# ML estimates for known or invented materials (not first-principles results)

Crystal & Symmetry & Functional & Resistivity times mean free path along worst axis [×10⁻¹⁶ Ω m²] \\
\hline
Sr2Rh5GaGe2 & P4/mbm & ML-r²SCAN & 40.0 \\
B2Ru5WZr2 & No. 127 & ML-r²SCAN & 64 \\
MgNiZr & No. 189 & ML-r²SCAN & 23.8 \\
CSiThW2 & No. 156 & ML-r²SCAN & 26.3 \\